{"compound": "orthorhombic Rb2PtS2(001)/trigonal Te(10-10) interface", "method": "ML-r2SCAN+rVV10 with HSE06 band edges", "valence band offset of the film with respect to the substrate [eV]": -0.10}
{"compound": "rhombohedral BaSnF6(01-12)/cubic CdTe(110) interface", "method": "ML-r2SCAN+rVV10 with HSE06 band edges", "valence band offset of the film with respect to the substrate [eV]": -5.54}
{"compound": "Fm-3m Li2O(111) on P42/mnm MgF2(100)", "method": "ML-r2SCAN+rVV10 with HSE06 band edges", "valence band offset of the film with respect to the substrate [eV]": 5.70}
{"compound": "Fm-3m Ar(110) on I41/a BaWO4(001)", "method": "ML-r2SCAN+rVV10 with HSE06 band edges", "valence band offset of the film with respect to the substrate [eV]": -3.11}
{"compound": "ε-GaSe(0001)/cubic InSb(110) interface", "method": "ML-r2SCAN+rVV10 with HSE06 band edges", "valence band offset of the film with respect to the substrate [eV]": -0.87}
{"compound": "tetragonal Sr3SiO5(101)/cubic NaBr(100) interface", "method": "ML-r2SCAN+rVV10 with HSE06 band edges", "valence band offset of the film with respect to the substrate [eV]": 0.94}
{"compound": "Pbca ZnSb(010) on Fm-3m KI(110)", "method": "ML-r2SCAN+rVV10 with HSE06 band edges", "valence band offset of the film with respect to the substrate [eV]": 2.58}
{"compound": "Fm-3m Na2Se(110) on P3121 Te(10-10)", "method": "ML-r2SCAN+rVV10 with HSE06 band edges", "valence band offset of the film with respect to the substrate [eV]": -1.24}